Neural-network predictions.

Al2B4Te9 (Cc) by ML-r²SCAN+rVV10 (remark: without LO-TO splitting) → top zone-centre optical mode 649 cm^-1
Ru2Zn4O9 (P21/c) by ML-DFT (r2SCAN) (remark: without LO-TO splitting) → top zone-centre optical mode 749 cm^-1